Estimated by a model fitted to DFT

| formula | symmetry | case | theory | remark | transition level for +1/-1 relative to the VBM [eV] |
|---|---|---|---|---|---|
| HfO2 | Pca21 | single Be interstitial and one Y atom in place of a host Hf atom side by side | estimated HSE06 | shallow levels aren't counted | 4.49 |